ML-r2SCAN meta-GGA gives amorphous Si41Mg29Ta16Ti14 oxide (remark: a learned potential made the glass) an energy of formation per atom of -2.96 eV/atom.
ML-r2SCAN+D3 gives a-Ge<sub>15</sub>Sb<sub>8</sub>Te<sub>77</sub> (at.%) (remark: a learned potential made the glass) an energy of formation per atom of 0.07 eV/atom.
ML-r2SCAN+D3 predicts that a-Si<sub>12</sub>As<sub>12</sub>Te<sub>23</sub>Se<sub>53</sub> (at.%) (remark: a learned potential made the glass) has an energy of formation per atom of -0.10 eV/atom.
ML-r2SCAN meta-GGA predicts that non-crystalline Al0.47Si0.27Sc0.26O1.169N0.311 (remark: a learned potential made the glass) has an energy of formation per atom of -2.78 eV/atom.
ML-r2SCAN meta-GGA gives a-Al<sub>0.85</sub>La<sub>0.15</sub>O<sub>0.98</sub>N<sub>0.35</sub> (remark: a learned potential made the glass) an energy of formation per atom of -2.67 eV/atom.
ML-r2SCAN+D3 gives a-Ge<sub>9</sub>As<sub>38</sub>Se<sub>53</sub> (at.%) (remark: a learned potential made the glass) an energy of formation per atom of -0.05 eV/atom.
ML-r2SCAN+D3 gives amorphous As7Se93 (remark: a learned potential made the glass) an energy of formation per atom of 0.07 eV/atom.
ML-r2SCAN+D3 gives a-Ga<sub>22</sub>Ge<sub>16</sub>As<sub>13</sub>Se<sub>49</sub> (at.%) (remark: a learned potential made the glass) an energy of formation per atom of -0.33 eV/atom.